# Values estimated by a neural network for known or invented materials (not simulated directly)

Sc2Co3Ga4 (Fmmm), (110) surface; an ML model of the study of adsorption in HSE06 (starting from r²SCAN's structures); energy of adsorption of OH from the Heyd–Scuseria–Ernzerhof (HSE06) functional -1.45 eV
trigonal NaInGa2Cl8 (P-3); ML-r²SCAN+rVV10; hole effective mass 5.1 m0
orthorhombic BeAl2B2 (Cmmm), (111) surface plane; ML-RPBE; oxygen adsorption energy calculated with the RPBE functional -1.67 eV
ZrO2/MnW interface; ML-r2SCAN (remark: a learned potential made the glass); unrelaxed Wad 3.20 J m-2
La4CaAl9 (R-3m); ML-r2SCAN; compression modulus 63 GPa
Nd3ReO7 (C2); ML-r2SCAN (remark: without LO-TO splitting); highest optical phonon frequency at Γ 770 cm⁻¹
orthorhombic CoNiPt (Imm2); ML-r2SCAN; plasma frequency 6.16 eV
a-Al–Ga–Se (67 at.% Al, 24 at.% Ga and 9 at.% Se); ML-r²SCAN+rVV10 (remark: a learned potential made the glass); Young's modulus of elasticity 73 GPa
cubic Cd4Al6TeO16 (I-43m), Al on the Cd site (Al(Cd)); ML-HSE06 (remark: further charges may be stable); transition level ε(+/0) measured from the VBM 4.17 eV
tetragonal BaS3 (P-421m), Cl incorporated on the S sublattice (Cl(S)), in the growth environment that most promotes this defect; ML-r²SCAN+rVV10 with HSE06 band edges (remark: further charges may be stable); formation energy (EF = Eg/2) 1.05 eV
A15 Ti3Pd, (221) surface plane; ML-PBEsol; E_surf 2.29 J m-2
AlNbO4(001) with a ZrS2(0001) overlayer; ML-r²SCAN+rVV10 with HSE06 band edges; VBO (ZrS2 relative to AlNbO4) 1.35 eV